Predictions of a model fitted to DFT for possibly hypothetical materials (not simulated directly)

Formula	Symmetry	Case	Functional	E_f [eV]
K3HSe2O8	C2/m	V_H[0], μ_H at the H-rich limit	ML-r2SCAN	3.48
Cs2AgBi	Cmcm	neutral Ag vacancy, Ag-rich	ML-r2SCAN+rVV10	0.82
CsGdBeTe3	Cmcm	neutral Te vacancy, Te-rich	ML-r2SCAN+rVV10	3.60
RbB3CN2	Amm2	V_N[0], μ_N at the N-rich limit	ML-r2SCAN	6.96
Ni2AlTaO6	P2_1/c	V_O[0], μ_O at the O-rich limit	ML-r2SCAN	5.68
Cd2ZrO4	Pbam	V_Zr[0], μ_Zr at the Zr-rich limit	ML-r2SCAN	15.20
Ga5C3N	P6_3mc	V_N[0], μ_N at the N-rich limit	ML-r2SCAN	2.52
LuZrTeS	P4/nmm	neutral Te vacancy, Te-rich	ML-r2SCAN	3.04
PbHf2GeO8	I-42m	neutral Hf vacancy, Hf-rich	ML-r2SCAN	15.70
CaLu2ZrSeS5	Imm2	V_Se[0], μ_Se at the Se-rich limit	ML-r2SCAN+rVV10	4.59
Ti2TaN3	Immm	V_N[0], μ_N at the N-rich limit	ML-r2SCAN	2.40
Fe2VZn	R3m	neutral Fe vacancy, Fe-rich	ML-r2SCAN	1.14